Task: estimate the ML-r²SCAN with HSE06 band edges result for a substitutional C impurity at the O site ($\mathrm{C_{O}}$) in monoclinic scandium pyrosilicate [C2/m, monoclinic] (under the most favorable growth conditions for the defect) (remark: further charges may be stable).
Answer: defect formation energy of the -1 charge state for E$_F$ at the valence band edge 7.55 eV

Q: What does ML-r²SCAN with HSE06 band edges give for Br on O's site in CaSnO3 [I41/a] (in the growth that favours it most) (remark: further charges may be stable)?
A: The defect formation energy of the -1 charge state for E$_F$ at the valence band edge is 7.51 eV.

Q: What does ML-r²SCAN with HSE06 band edges give for an As antisite on the S site ($\mathrm{As_{S}}$) in orthorhombic Ga$_5$As$_3$S$_3$ [Pmm2, orthorhombic] (under the most favorable growth conditions for the defect) (remark: further charges may be stable)?
A: The defect formation energy of the -1 charge state for E$_F$ at the valence band edge is 1.37 eV.

Q: What does ML-r²SCAN with HSE06 band edges give for a substitutional N impurity at the O site ($\mathrm{N_{O}}$) in triclinic KNa$_2$P$_3$O$_9$ [P$\bar{1}$, triclinic] (under the most favorable growth conditions for the defect) (remark: further charges may be stable)?
A: The defect formation energy of the -1 charge state for E$_F$ at the valence band edge is 4.50 eV.

Task: estimate the ML-r²SCAN with HSE06 band edges result for a substitutional Li impurity at the Sr site ($\mathrm{Li_{Sr}}$) in CaFe2O4-type strontium indium oxide (under the most favorable growth conditions for the defect) (remark: further charges may be stable).
Answer: defect formation energy of the -1 charge state for E$_F$ at the valence band edge 2.92 eV

Q: What does ML-r²SCAN with HSE06 band edges give for Mn on Ge's site in GeSiS4 [I-4] (in the growth that favours it most) (remark: further charges may be stable)?
A: The defect formation energy of the -1 charge state for E$_F$ at the valence band edge is 2.87 eV.

Q: What does ML-r²SCAN with HSE06 band edges give for an Al vacancy ($\mathrm{V_{Al}}$) in tetragonal AuAlSi$_2$As$_4$ [I$\bar{4}$, tetragonal] (under the most favorable growth conditions for the defect) (remark: further charges may be stable)?
A: The defect formation energy of the -1 charge state for E$_F$ at the valence band edge is 2.24 eV.

Task: estimate the ML-r²SCAN with HSE06 band edges result for Co on Mg's site in MgPdTeO6 [P321] (in the growth that favours it most) (remark: further charges may be stable).
Answer: defect formation energy of the -1 charge state for E$_F$ at the valence band edge 3.32 eV

Task: estimate the ML-r²SCAN with HSE06 band edges result for a substitutional Cl impurity at the O site ($\mathrm{Cl_{O}}$) in orthorhombic magnesium orthogermanate [Imma, orthorhombic] (under the most favorable growth conditions for the defect) (remark: further charges may be stable).
Answer: defect formation energy of the -1 charge state for E$_F$ at the valence band edge 8.33 eV

Q: What does ML-r²SCAN with HSE06 band edges give for a substitutional vanadium impurity at the Y site in rhombohedral La$_3$YO$_6$ [R$\bar{3}$, rhombohedral] (under the most favorable growth conditions for the defect) (remark: further charges may be stable)?
A: The defect formation energy of the -1 charge state for E$_F$ at the valence band edge is 5.00 eV.

Task: estimate the ML-r²SCAN with HSE06 band edges result for a substitutional N impurity at the O site ($\mathrm{N_{O}}$) in rhombohedral copper(I) gallium oxide [R$\bar{3}$m, rhombohedral] (under the most favorable growth conditions for the defect) (remark: further charges may be stable).
Answer: defect formation energy of the -1 charge state for E$_F$ at the valence band edge 4.38 eV

Task: estimate the ML-r²SCAN with HSE06 band edges result for H in an interstitial position ($\mathrm{H_{i}}$) in cubic Ba$_2$NF [Fd$\bar{3}$m, cubic] (under the most favorable growth conditions for the defect) (remark: further charges may be stable).
Answer: defect formation energy of the -1 charge state for E$_F$ at the valence band edge 2.00 eV